## As$_2$Te$_3$ (201) (C2/m) covered by CaB$_2$O$_4$ (001) (Pbcn)
ML-r2SCAN+rVV10 results
interfacial dipole energy: -0.07 eV